# Approximate values from a learned model for known or invented materials

According to ML-r²SCAN, Cu₆Au₂O (space group P2₁/c) has a Fermi-level DOS including spin-orbit effects of 0.246 per eV per atom. At the ML-r²SCAN, against HSE06's band edges level, interstitial S in Ba2MnTe3 (space group Pnma) shows a deepest defect energy level (above the VBM or below the CBM, whichever is closer) of 0.66 eV.